Estimates, from a fitted model

# ML-estimated formation enthalpy [eV/atom]; ML-estimated mean atomic volume [Å³]; ML-estimated bulk modulus [GPa]; ML-estimated total thermal conductivity [W/(cm K)]
BaSiMoSe2Cl18 -1.1 28.5 10.3 0.0074
VNO (I-42d) -1.5 11.92 100 0.093
Ag6RhF9 -1.3 14.20 65 0.0065
Zr5Zn4 -0.32 19.01 104 0.115
Ga7O10 -2.3 10.39 186 0.155
BaH6SO7 -1.6 10.79 31.3 0.0105
NdIO -3.0 25.3 39.0 0.0286
potassium hexabromotitanate(IV) (K2TiBr6) -1.7 31.2 14.8 0.0061